Approximate values from a learned model for possibly hypothetical materials (not simulated directly).

ZrTaN3 in R3c / ML-DFT (r2SCAN) / formation energy per atom -1.51 eV per atom
GaN covered by a-Be$_{0.6}$Ti$_{0.4}$O$_{1.6}$ / ML-r²SCAN with hybrid band edges (remark: a learned potential made the glass; this method failed a lab check) / conduction band discontinuity (Be$_{0.6}$Ti$_{0.4}$O$_{1.6}$ minus GaN) 1.09 eV
Ir$_4$La$_8$Sr(10$\bar{1}$) surface in No. 12 / ML-DFT-PBEsol / vacuum work function 2.64 eV
Fm$\bar{3}$m Co$_2$MnSi (110)/I4mm Pb$_2$ZrTiO$_6$ (110) [perovskite (100)] Schottky contact / ML-r²SCAN+rVV10 with HSE06 band edges (remark: this method failed a lab check) / n-SBH 1.12 eV
Pd (100)/single-layer GaTe junction / ML-r²SCAN+rVV10 / ideal work of separation (unrelaxed) 1.57 J m-2
orthorhombic CoGe₂(110)/GeNd₂Te₄(0001) [R-3m] / ML-r²SCAN+rVV10 (remark: this method failed a lab check) / W$_{sep}$ 0.84 J m-2
MgGeN$_2$ (magnesium germanium nitride) in No. 33, N self-interstitial / ML-hybrid DFT (HSE06) (remark: further charges may be stable) / (0/+) thermodynamic transition level above the valence band edge 1.47 eV
CuMgSe$_2$O$_8$(011) surface in No. 14, from the bulk band edges / ML-DFT (r2SCAN) / ionisation energy 8.26 eV
MgZrO3 in Pnma, (101) surface / ML-RPBE / N adsorption energy (RPBE) 2.06 eV
non-crystalline 32.5In$_2$O$_3$-38.4ZnO-29.1SnO$_2$ (mol%) / ML-r²SCAN+rVV10 (remark: a learned potential made the glass) / formation energy E$_f$ -1.72 eV per atom
In$_{0.125}$Al$_{0.5625}$Ga$_{0.3125}$N/Al$_{0.125}$In$_{0.875}$N heterostructure, pseudomorphic on GaN(0001) / ML-HSE06 + SOC (remark: this method failed a lab check) / valence band discontinuity ΔE$_v$ (positive if higher in In$_{0.125}$Al$_{0.5625}$Ga$_{0.3125}$N) -0.86 eV
non-crystalline As$_{46}$Sb$_{15}$Se$_{19}$Te$_{20}$ / ML-r²SCAN+D3 (remark: a learned potential made the glass) / energy of formation 0.05 eV per atom
non-crystalline 60Al$_2$O$_3$-32TiO$_2$-8SiO$_2$ (mol%) / ML-DFT (r2SCAN) (remark: a learned potential made the glass) / estimated band gap (tail states included) 3.18 eV
FeRh2Pt9 in P4/mmm / ML-DFT (r2SCAN) / plasma frequency 5.15 eV
amorphous Si44Y35Al21 oxide / ML-hybrid DFT (HSE06) (remark: a learned potential made the glass) / estimated band gap (tail states included) 5.70 eV
R$\bar{3}$m LiPb (11$\bar{2}$0)/R$\bar{3}$ MgPSe$_3$ (0001) Schottky contact / ML-r²SCAN+rVV10 with HSE06 band edges (remark: this method failed a lab check) / n-SBH 0.70 eV
NiSrGe$_2$(110) surface in No. 63 / ML-DFT (r2SCAN) / surface energy per unit area 0.90 J m-2
CuRh$_2$Sc in No. 123 / ML-DFT (r2SCAN) / K$_0$ 176 GPa
GaNi$_3$ in No. 62, neutral Ga vacancy defect, Ga-rich conditions / ML-DFT (r2SCAN) / E$_f$ 2.56 eV
non-crystalline Si$_{15}$As$_{12}$Se$_{73}$ / ML-r²SCAN with HSE06's shift (remark: a learned potential made the glass; this method failed a lab check) / estimated optical gap E$_{opt}$ from Tauc extrapolation 1.78 eV
Sr2RhTaO6 in I4/m, Sc on Ta's site / ML-r²SCAN with HSE06 band edges (remark: further charges may be stable) / acceptor ionization energy (-/0) 0.50 eV
Fe$_4$Mn$_2$BaO$_{11}$ in No. 9 / ML-r²SCAN+U and HSE06 / optical permittivity ε$_{opt}$ 6.04
V$_3$CdN$_4$ in No. 221 / ML-hybrid DFT (HSE06) / estimated band gap 0.00 eV
Y2C3Sb in P-1 / ML-r²SCAN+rVV10 / formation energy per atom -0.60 eV per atom
Be$_2$Nb$_2$Al$_4$Ge$_2$Ru$_3$(10$\bar{1}$1) surface in No. 156 / ML-DFT (r2SCAN) / surface energy per unit area 1.92 J m-2
Cm ScAl$_3$N$_4$ (010) [wurtzite (11-20)] with a Fm$\bar{3}$m Mg$_2$Si (110) overlayer, fit 2 / ML-r²SCAN+rVV10 (remark: this method failed a lab check) / W$_{sep}$ 1.29 J m-2
Ta$_3$Ge in No. 63, Ge vacancy (Vac$_\text{Ge}$) diffusion, path: the easiest / ML-r²SCAN on a learned potential's paths / migration energy barrier 1.78 eV
Pt$_7$Ni$_{11}$Ga$_{16}$Sr$_2$(10$\bar{1}$2) surface in No. 187 / ML-DFT (r2SCAN) / vacuum work function 4.04 eV
Fm$\bar{3}$m PbS (100) with a R3c LiNbO$_3$ (11$\bar{2}$0) overlayer / ML-r²SCAN+rVV10 (remark: this method failed a lab check) / W$_{sep}$ 0.55 J m-2
AlNa$_3$BaO$_4$ in No. 12 / ML-r²SCANh / optical permittivity ε$_{opt}$ 2.86
non-crystalline 44.9La$_2$O$_3$-55.1ZrO$_2$ (mol%) / ML-r²SCAN+rVV10 (remark: a learned potential made the glass) / volumetric mass density 5.96 g/cc
Sn$_8$Ni$_{23}$Cr(115) surface in No. 38 / an ML model of the study of adsorption in HSE06+D4 (starting from r²SCAN's structures) / HSE06+D4 adsorption energy of sulfur -2.46 eV